# ML estimates for materials that may not exist (not first-principles results)

With ML-r²SCAN+D3, we obtain for Ga0.46Si0.12Se0.42 glass (remark: a learned potential made the glass) an E_form of -0.45 eV atom⁻¹.

Calculations on Al0.59Si0.28Y0.13O1.64 glass with ML-r2SCAN (remark: a learned potential made the glass) yield an E_form of -3.16 eV atom⁻¹.